Neural-network predictions for known or invented materials:

MoTa4C4 [I4/m] by ML-DFT-r2SCAN → absorption of a small sphere in water (700 to 1350 nm) 4.3 μm²/μm³
InZn4Ag5 [P4/mmm] by ML-DFT-r2SCAN → absorption of a small sphere in water (700 to 1350 nm) 2.5 μm²/μm³
MgRhIn [C2/m] by ML-DFT-r2SCAN → absorption of a small sphere in water (700 to 1350 nm) 6.4 μm²/μm³
Cu6TeSeO4 [Cmcm] by ML-DFT-r2SCAN → absorption of a small sphere in water (700 to 1350 nm) 8.3 μm²/μm³
CoMg3Sc4 [P4/mmm] by ML-DFT-r2SCAN → absorption of a small sphere in water (700 to 1350 nm) 7.1 μm²/μm³
GaZn2Ir5P2 [P4/mbm] by ML-DFT-r2SCAN → absorption of a small sphere in water (700 to 1350 nm) 5.0 μm²/μm³
Sc2Ta3V16W3 [Pbam] by ML-DFT-r2SCAN → absorption of a small sphere in water (700 to 1350 nm) 4.0 μm²/μm³
Fe2La3N6 [I4/mmm] by ML-DFT-r2SCAN → absorption of a small sphere in water (700 to 1350 nm) 7.4 μm²/μm³
Ca8Ni3 [C2/m] by ML-DFT-r2SCAN → absorption of a small sphere in water (700 to 1350 nm) 7.3 μm²/μm³
Th2ScHfNi4 [P2/m] by ML-DFT-r2SCAN → absorption of a small sphere in water (700 to 1350 nm) 5.0 μm²/μm³
ZnRh2Ru3 [P4/mmm] by ML-DFT-r2SCAN → absorption of a small sphere in water (700 to 1350 nm) 1.9 μm²/μm³
Pt3Al8 [C2/m] by ML-DFT-r2SCAN → absorption of a small sphere in water (700 to 1350 nm) 4.7 μm²/μm³
Sn4Mn4Ce3 [C2/m] by ML-DFT-r2SCAN → absorption of a small sphere in water (700 to 1350 nm) 4.9 μm²/μm³
Pt3MnSc2 [R-3m] by ML-DFT-r2SCAN → absorption of a small sphere in water (700 to 1350 nm) 4.8 μm²/μm³
Zn2Rh2Mo [Cmmm] by ML-DFT-r2SCAN → absorption of a small sphere in water (700 to 1350 nm) 3.5 μm²/μm³
Y3Er3Zn18Cu2Pd2 [Immm] by ML-DFT-r2SCAN → absorption of a small sphere in water (700 to 1350 nm) 3.8 μm²/μm³